Estimates, from a fitted model

Columns: ML-estimated melting temperature T_m [kelvin]; ML-estimated formation enthalpy per atom [eV/atom]; ML-estimated Debye temperature θ_D [K]; ML-estimated Young's modulus [GPa]
AlSe (aluminum selenide) is 1375, -1.0, 240, 45.1
KAg2I3 (potassium silver iodide) is 634, -0.76, 100, 15.0
Cs2NiCl4 is 819, -1.8, 140, 17.3
Li7Al2 [P-3m1] is 657, -0.11, 410, 31.4
Rb0.17Cs0.83I is 854, -1.8, 120, 17.2
Li8MnS6 (lithium manganese sulfide) [R-3, no. 148] is 1292, -1.4, 430, 66
Li3PrTe3O12 is 1344, -1.9, 450, 137
RbSrBr3 (rubidium strontium bromide) [Cmcm, no. 63] is 950, -2.3, 150, 20.6
Cs3EuCl6 (cesium europium chloride) is 968, -2.4, 130, 17.2
ClO4 is 198, -0.09, 210, 14.8
EuPtF7 (europium platinum fluoride) is 851, -2.7, 220, 44.2
Cs1.1Rb0.9 is 311, -0.06, 46, 2.01
K3LaGd2Cl12 (potassium lanthanum gadolinium chloride) is 922, -2.6, 210, 28.1
Ba-Sn compound Ba2Sn is 1337, -0.68, 140, 27.8
Sn-Ga compound SnGa2 is 399, -0.02, 220, 59
Eu2Te3 (europium telluride) is 1526, -1.6, 170, 48.4
OsSi2 (osmium silicide) is 1932, -0.39, 490, 298
AlGeSe4 is 1039, -0.61, 210, 36.2
CSe is 312, 0.64, 120, 9.8
Cr3Bi2F2 (chromium bismuth fluoride) is 1075, -1.1, 190, 54
Tl3SmCl6 (thallium samarium chloride) is 758, -1.7, 140, 23.2
GeAuI4Cl3 is 422, -0.39, 110, 14.8
K5GeP3 [Pnma, no. 62] is 1001, -0.53, 230, 26.1
Tb26Sb9In8 is 1895, -0.8, 230, 103